{"formula": "Ba2MgHf2O7", "sg": "P-421m", "case": "(001) surface, from the bulk band edges", "xc": "ML-r²SCAN", "E_vac − E_VBM [eV]": 3.30}
{"formula": "amorphous Si74Sn26 oxide", "xc": "ML-r²SCAN+rVV10", "remark": "a learned potential made the glass", "density [g cm⁻³]": 3.17}
{"formula": "Ca2AuZn2", "sg": "C2/m", "xc": "ML-r²SCAN", "bulk elastic modulus [GPa]": 47.1}
{"formula": "CaAl2HfN4", "sg": "R-3m", "xc": "ML-HSE06", "estimated E_g [eV]": 2.27}